Surrogate-model predictions

## RbNdO₂ (0001) with a hexagonal ZnS (0001)A overlayer
ML-r2SCAN+rVV10 results
work of separation (WoS): 0.43 J m⁻²

## Mg₂Si (111) with an Ag₂BaSnS₄ (010) overlayer
ML-r2SCAN+rVV10 results
work of separation (WoS): 0.56 J m⁻²

## Ni₂Ge (001) with an YB₁₂ (110) overlayer
ML-r2SCAN+rVV10 results
work of separation (WoS): 4.37 J m⁻²

## Pd₂Si (11-21) with a SrHg (111) overlayer
ML-r2SCAN+rVV10 results
work of separation (WoS): 1.91 J m⁻²

## Nb₃Te (111) with an ErMg (100) overlayer
ML-r2SCAN+rVV10 results
work of separation (WoS): 2.91 J m⁻²

## ZnGeN₂ (010) with a Cu₃Au (100) overlayer
ML-r2SCAN+rVV10 results
remark: this method failed a lab check: work of separation
work of separation (WoS): 2.36 J m⁻²

## I41/amd GdVO4(110) on P63mc ZnO(10-10)
ML-r2SCAN+rVV10 results
work of separation (WoS): 0.96 J m⁻²

## LaOS (110) with a WTe₂ (001) overlayer
ML-r2SCAN+rVV10 results
remark: this method failed a lab check: work of separation
work of separation (WoS): 0.47 J m⁻²

## RbN₃ (001) with a ZnIn₂Te₄ (001) overlayer
ML-r2SCAN+rVV10 results
work of separation (WoS): 0.44 J m⁻²

## Ca₄Bi₂O (001) with a Zn (10-10) overlayer
ML-r2SCAN+rVV10 results
remark: this method failed a lab check: work of separation
work of separation (WoS): 0.88 J m⁻²

## HoRh (110) with a Co₂B (101) overlayer
ML-r2SCAN+rVV10 results
work of separation (WoS): 3.71 J m⁻²

## Pm-3n V3Ge(111) on Pm-3m SrTl(111)
ML-r2SCAN+rVV10 results
work of separation (WoS): 2.1 J m⁻²

## BaCu₂Se₂ (001) with a Sn (110) overlayer
ML-r2SCAN+rVV10 results
remark: this method failed a lab check: work of separation
work of separation (WoS): 1.25 J m⁻²

## Tb (0001) with a TiTe₂ (0001) overlayer
ML-r2SCAN+rVV10 results
work of separation (WoS): 2.05 J m⁻²

## Li (110)/O-terminated PtCoO₂ (0001)
ML-r2SCAN+rVV10 results
remark: this method has passed no lab check, and failed one on pairs that react
interfacial cleavage energy: 5.16 J m⁻²

## Pm-3m HfRu(100) on P63/mmc Nb4AlC3(0001)
ML-r2SCAN+rVV10 results
work of separation (WoS): 5.06 J m⁻²

## Ta₃B₂ (111) with a WSi₂ (101) overlayer
ML-r2SCAN+rVV10 results
work of separation (WoS): 4.31 J m⁻²

## Ga (010)/Pd₂Si (10−11)
ML-r2SCAN+rVV10 results
remark: this method has passed no lab check, and failed one on pairs that react
interfacial cleavage energy: 2.42 J m⁻²

## Pnnm PtGe2(110) on Cmce KO(010)
ML-r2SCAN+rVV10 results
remark: this method failed a lab check: work of separation
work of separation (WoS): 0.46 J m⁻²

## RbHoSe₂ (0001) with a Cu (111) overlayer
ML-r2SCAN+rVV10 results
remark: this method failed a lab check: work of separation
work of separation (WoS): 0.34 J m⁻²

## MoB₂ (10-11) with a TiN (100) overlayer
ML-r2SCAN+rVV10 results
work of separation (WoS): 2.8 J m⁻²

## CaGeN₂ (001) with a MgAl₂O₄ (100) overlayer
ML-r2SCAN+rVV10 results
work of separation (WoS): 3.08 J m⁻²

## tetragonal YSi₂ (001) with a NbGa₃ (001) overlayer
ML-r2SCAN+rVV10 results
work of separation (WoS): 3.56 J m⁻²

## ZnTiO₃ (0001) with a Ta₂Ni (110) overlayer
ML-r2SCAN+rVV10 results
remark: this method failed a lab check: work of separation
work of separation (WoS): 3.62 J m⁻²

## WS₂ (0001) with a ZnSe (110) overlayer
ML-r2SCAN+rVV10 results
work of separation (WoS): 0.25 J m⁻²

## F-43m ZnS(111)B on P-3m1 CaMg2Bi2(0001)
ML-r2SCAN+rVV10 results
work of separation (WoS): 1.07 J m⁻²

## Ce(111) on ZnAl2O4(001) (spinel structure)
ML-r2SCAN+rVV10 results
remark: this method failed a lab check: a work of adhesion's change between two substrates
interfacial cleavage energy: 1.9 J m⁻²

## SrAgP (10-12) with a V₂AlC (0001) overlayer
ML-r2SCAN+rVV10 results
remark: this method failed a lab check: work of separation
work of separation (WoS): 2.57 J m⁻²

## Fe (110) with a TiO (20-1) overlayer
ML-r2SCAN+rVV10 results
work of separation (WoS): 3.56 J m⁻²

## PtSb (10-10) with a Hf₂Si (101) overlayer
ML-r2SCAN+rVV10 results
work of separation (WoS): 2.69 J m⁻²

## Pd₇Se₄ (010) with a Pt (100) overlayer
ML-r2SCAN+rVV10 results
work of separation (WoS): 2.74 J m⁻²

## P-4m2 AlGaAs2(100) [zincblende (110)] on I-42d ZnSiAs2(110)
ML-r2SCAN+rVV10 results
work of separation (WoS): 1.88 J m⁻²